compound; symmetry; theory; plasma frequency [eV]
La5Ni2Pd5; C2/m, No. 12; ML-r²SCAN; 2.8
Hf3TiTe4P3; Cm; ML-r²SCAN; 2.5
MnCr3Te8; C2/m, No. 12; ML-r²SCAN; 3.1
Ba4InRh4; I-4, No. 82; ML-r2SCAN+rVV10; 2.0
Ag2InSe3; Fdd2, No. 43; ML-r2SCAN+rVV10; 2.1
Ca3Co2Ge7; Cmmm, No. 65; ML-r²SCAN; 3.6
dititanium carbide (Ti2C); P-3m1, No. 164; ML-r²SCAN; 3.2
AgAl2Ga; P4/mmm, No. 123; ML-r²SCAN; 9.5
Sr2TbMg3ZnAg6; Pmmn; ML-r²SCAN; 4.2
N3Au2; P42/mnm, No. 136; ML-r²SCAN; 3.5
La5Mg6Ga3Si4; Pm, No. 6; ML-r²SCAN; 1.8
Ca2Cu2Zn; C2/m, No. 12; ML-r²SCAN; 4.1